Surrogate-model predictions

[estimated HSE06] bulk 2H-WS2, nearest-neighbor pair of F at a S site and Cl at a S site: energy lowering upon pairing, Cl_S(0) + F_S(0) → Cl_S–F_S(0) = 0.68 eV
[surrogate HSE06] theta-Al2O3, Sb on Al's site next to a vacancy of Al: binding energy (attraction positive) for Sb_Al(+2) + v_Al(-1) → Sb_Al–v_Al(+1) = 1.4 eV
[ML-HSE06] Hf0.5Zr0.5O2 in hafnia's polar orthorhombic form, with Hf and Zr in alternate (001) planes, extra, interstitial Fe atom beside Ga on the Hf site: binding energy (positive if they attract) (Ga_Hf(-1) + Fe_i(+2) → Ga_Hf–Fe_i(+1)) = 1.08 eV
[estimated HSE06] fluorite CeO2, Sc on the Ce sublattice in the first coordination shell of substitutional F on the O site: binding energy in the neutral charge state = 3.14 eV
[surrogate HSE06] wurtzite GaN, B on Ga's site next to Na on Ga's site: binding energy at E_F = the conduction band's bottom = 0.4 eV
[ML-predicted HSE06] w-AlN, Sn replacing an Al atom beside S substituting for N: energy gain upon S_N(+1) + Sn_Al(-1) → S_N–Sn_Al(0) = 1.12 eV
[ML-HSE06] zinc-blende InP (space group F-43m), substitutional O on the P site and the Ga_In substitutional defect side by side: pair binding energy at total charge +1 = 0.2 eV
[estimated HSE06] monoclinic ZrO2, complex of Cl on the O site and a N atom at an interstitial site: binding energy (positive if they attract) (Cl_O(+2) + N_i(+3) → Cl_O–N_i(+5)) = -0.27 eV